# Predictions of a model fitted to DFT for known or invented materials

[ML-r2SCAN+rVV10] a-Si₀.₇₂K₀.₂₈O₁.₃₅N₀.₁₅ (remark: a learned potential made the glass): elastic modulus = 50.5 GPa
[ML-r2SCAN+rVV10] a-Al₀.₄₂Sr₀.₂₉Si₀.₂₉O₁.₀₅N₀.₃ (remark: a learned potential made the glass): elastic modulus = 98 GPa
[ML-r2SCAN+rVV10] amorphous Zr83N17 at 2.444 g/cm³ (remark: a learned potential made the glass): elastic modulus = 105 GPa
[ML-r2SCAN+rVV10] a-Si₄B₄Se₉₂ (at.%) (remark: a learned potential made the glass): elastic modulus = 11.8 GPa
[ML-r2SCAN+rVV10] a-In₂O₃-La₂O₃-Ga₂O₃ (molar ratio 79:13:8) (remark: a learned potential made the glass): elastic modulus = 102 GPa
[ML-r2SCAN+rVV10] amorphous Zr64Nb19Se9Ge8 oxide (remark: a learned potential made the glass): elastic modulus = 110 GPa
[ML-r2SCAN+rVV10] amorphous S26Sb39Te35 (remark: a learned potential made the glass): elastic modulus = 20.5 GPa
[ML-r2SCAN+rVV10] a-Nb₃₁Sb₂₁S₄₈ (at.%) (remark: a learned potential made the glass): elastic modulus = 54 GPa
[ML-r²SCAN] Co₈₆Al₁₀Fe₄ metallic glass (at.%) (remark: a learned potential made the glass; the modulus is about 15% above a fully relaxed glass's): elastic modulus = 156 GPa
[ML-r2SCAN+rVV10] a-C₃₈H₃₂Si₃₀ (mass density 2.373 g cm⁻³) (remark: a learned potential made the glass): elastic modulus = 192 GPa
[ML-r2SCAN+rVV10] a-HfO₂–La₂O₃–Ga₂O₃–Ta₂O₅ (61.1 mol% HfO₂, 16.7 mol% La₂O₃, 13.2 mol% Ga₂O₃, 9 mol% Ta₂O₅) (remark: a learned potential made the glass): elastic modulus = 112 GPa
[ML-r2SCAN+rVV10] a-In₂O₃–GeO₂–Nb₂O₅–SnO₂ (38.8 mol% In₂O₃, 34.3 mol% GeO₂, 10.4 mol% Nb₂O₅, 16.4 mol% SnO₂) (remark: a learned potential made the glass): elastic modulus = 98 GPa